Surrogate-model predictions

SiO2(001) (P41212) grown on cubic LiBr(100) by surrogate r²SCAN+rVV10 => W_sep 1 J m⁻²
hexagonal Ru(0001) grown on orthorhombic Si2N2O(100) by surrogate r²SCAN+rVV10 (remark: this method failed a lab check: work of separation) => W_sep 2.7 J m⁻²
Fm-3m ThO2(111) on Cmcm AgCuS(100) by surrogate r²SCAN+rVV10 => W_sep 0.7 J m⁻²
tetragonal BaTiO3(210) grown on zircon-type HfSiO4(110) by surrogate r²SCAN+rVV10 => W_sep 1.3 J m⁻²
L10 MnPt(110) grown on β-YSF(0001) by surrogate r²SCAN+rVV10 (remark: this method failed a lab check: work of separation) => W_sep 1 J m⁻²
antiperovskite K3OI(110) grown on orthorhombic PbO(100) by surrogate r²SCAN+rVV10 => W_sep 0.3 J m⁻²
γ′-Cu3Al(001) grown on orthorhombic CsO(011) by surrogate r²SCAN+rVV10 (remark: this method failed a lab check: work of separation) => W_sep 0.5 J m⁻²
V(110) on TaN(001) (rock salt structure) by surrogate r²SCAN+rVV10 (remark: this method has passed no lab check, and failed one on pairs that react) => W_sep 3.9 J m⁻²
P63/mmc Ti(10-10) on C2/m Pt3Si(110) by surrogate r²SCAN+rVV10 => W_sep 5.2 J m⁻²
cubic TaIr3(100) grown on cubic ScF3(110) by surrogate r²SCAN+rVV10 (remark: this method failed a lab check: work of separation) => W_sep 1.5 J m⁻²
Pm-3m LaZn(110) on Fd-3m Ca2Nb2O7(110) by surrogate r²SCAN+rVV10 (remark: this method failed a lab check: work of separation) => W_sep 1.4 J m⁻²
Pm-3m SrHg(100) on Cmce Ga(111) by surrogate r²SCAN+rVV10 => W_sep 1.9 J m⁻²
hexagonal Tb(10-10) grown on α-Pt2Si(101) by surrogate r²SCAN+rVV10 => W_sep 3.8 J m⁻²
δ-Ni2Si(100) grown on WC-type MoP(10-10) by surrogate r²SCAN+rVV10 => W_sep 3.4 J m⁻²
P-6m2 WC(10-11) on P6/mmm LaGa2(0001) by surrogate r²SCAN+rVV10 => W_sep 3.1 J m⁻²
Pt(001)–Ta-terminated TaN(10−12) (tungsten carbide structure) interface by surrogate r²SCAN+rVV10 (remark: this method has passed no lab check, and failed one on pairs that react) => W_sep 5.9 J m⁻²
hexagonal WSe2(0001) grown on hexagonal AgCoO2(0001) by surrogate r²SCAN+rVV10 => W_sep 0.9 J m⁻²
tetragonal Mo2B(001) grown on oP10-CrB4(101) by surrogate r²SCAN+rVV10 => W_sep 5.4 J m⁻²
monoclinic YNbO4(010) grown on cubic GaP(110) by surrogate r²SCAN+rVV10 => W_sep 0.5 J m⁻²
orthorhombic TiSi(001) grown on cubic YMg(100) by surrogate r²SCAN+rVV10 => W_sep 2.5 J m⁻²
cubic SrO(100) grown on orthorhombic Ag2O3(010) by surrogate r²SCAN+rVV10 => W_sep 1.9 J m⁻²
cubic GaP(111)B grown on orthorhombic YCuS2(001) by surrogate r²SCAN+rVV10 => W_sep 0.7 J m⁻²
tetragonal CrO2(100) grown on cubic YP(100) by surrogate r²SCAN+rVV10 => W_sep 1.5 J m⁻²
tetragonal TiAl(110) grown on cubic GaSb(100) by surrogate r²SCAN+rVV10 (remark: this method failed a lab check: work of separation) => W_sep 1.8 J m⁻²